At the ML-DFT-r2SCAN level, amorphous HfO₂ covered by Ca₃Ba, interfacial oxygen 7 nm⁻² (remark: a learned potential made the glass) shows an unrelaxed work of separation of 3.03 J/m2.

At the ML-DFT-r2SCAN level, largely disordered PbTa on amorphous ZrO2 with 7 O/nm² between them (remark: a learned potential made the glass) shows an unrelaxed work of separation of 2.44 J/m2.

According to ML-DFT-r2SCAN, BaSi3 on amorphous HfO2 with 4.5 O/nm² between them (remark: a learned potential made the glass) has an unrelaxed work of separation of 2.58 J/m2.

At the ML-DFT-r2SCAN level, BaNb on amorphous SiO2 (remark: a learned potential made the glass) shows an unrelaxed work of separation of 2.49 J/m2.